Throughout this document, values are a machine-learned model's estimates of what the named functional would produce, not calculations or measurements. Some random noise has been added.

For interstitial Zn where ScSn2 meets Si(110) (remark: an idealized interface), estimated DFT-r2SCAN gives the segregation energy (minimum dopant energy over interface sites minus its energy within the semiconductor) as -1.7 eV.
Within estimated DFT-HSE06, the pair binding energy (neutral pair from neutral constituents, isolated defects minus complex) for a vacancy of Cd next to Ge on Cd's site in zinc-blende CdTe (F-43m) comes to about 1.4 eV.
[estimated DFT-HSE06] The binding energy Eb (neutral pair from neutral constituents, positive means attraction) for Se on O's site next to Zn on Sr's site in tetragonal SrTiO3 (I4/mcm) is 2.36 eV.
Result for a single Au interstitial at the Si(001) face beneath a layer of ScNiSi (remark: an idealized interface), estimated DFT-r2SCAN level, segregation energy per dopant atom: about -2.7 eV.
Next is Br on As's site next to interstitial Zr in CuAu-type InGaAs2 (an ordered alloy), where estimated DFT-HSE06 puts the association energy for neutral pair from neutral constituents (> 0 is attractive) at 0.4 eV.
Entry for Ta(110)/HfO2(-111) (baddeleyite structure) with S at 10.3 atoms per nm² between film and substrate (remark: this method failed a lab check: a work of adhesion's change between two substrates): estimated r2SCAN+rVV10 relaxed work of separation (cost per unit area of detaching the film, with the impurity on the more favourable face) = 0.5 J/m².
In the estimated DFT-r2SCAN description of S occupying one Si site at the plane of contact between Au2Ga and Si(001) (remark: an idealized interface), the segregation energy per dopant atom is -2.0 eV.
Estimated DFT-r2SCAN puts the minimum segregation energy (interface minus semiconductor interior, at the most favourable site) for the O interstitial at the ZrGe2/SiGe(110) interface (remark: an idealized interface) at -1.12 eV.
The pairing energy (isolated defects minus complex) for neutral defects that estimated DFT-HSE06 assigns to a pair made of Na in an interstitial position and Pt in an interstitial position in θ-aluminium oxide (C2/m) is 1.75 eV.
Note on the Nb interstitial placed at the ErPt3 (relaxed from COD 1524324)-on-SiGe(001) interface (remark: an idealized interface): segregation energy (dopant energy at the best interface site minus that inside the semiconductor) with estimated DFT-r2SCAN is -2.09 eV.
Next is the CuPd(110)/PtCoO2(11-20) (delafossite structure) interface with S at a dose of 5.2e14 cm^-2 (remark: not checked against measurements), where estimated DFT-r2SCAN puts the work of separation after relaxation at 1.2 J/m².
With estimated DFT-HSE06, the binding energy (positive if they attract) (between neutral defects) for the (Vac_Ti + N_O) complex in anatase TiO₂ (I4₁/amd) is about 1.55 eV.
With estimated DFT-r2SCAN, the interfacial work of separation (both surfaces relaxed, impurity retained by the one that binds it more strongly) for HfC(110) (rock salt structure) coated with Al(111), with 4.4 atoms/nm² of Cl at the boundary (remark: not checked against measurements) is 2.0 J/m².
The pair binding energy (energy released on pairing) for neutral pair from neutral constituents that estimated DFT-HSE06 assigns to the Cr_{Si}–Ca_{Si} center in β-silicon nitride is 1.7 eV.
The value we adopt for the estimated DFT-HSE06 binding energy of the complex (energy cost of separating the pair) for neutral pair from neutral constituents of P on Ga's site next to interstitial Fe in β-Ga2O3 (C2/m) is about 0.46 eV.
The estimated DFT-HSE06 number for the incremental binding energy (separate cluster and interstitial minus the combined complex, all neutral) of an extra Au atom between lattice sites trapped by a single Ge4V defect in diamond cubic Si is 5.02 eV.
For reference, the estimated DFT-HSE06 total binding energy (energy released on assembling the neutral cluster from isolated neutral defects) for a vacancy decorated with one Be and one Mg on adjacent substitutional sites in diamond cubic Si (Fd-3m) is 4.2 eV.
Estimated segregation energy (final minus initial energy as the dopant leaves the semiconductor interior for the best interface site) for the Mo3Ga/Si(111) interface with the N_i defect (remark: an idealized interface) (estimated DFT-r2SCAN): about -2.2 eV.
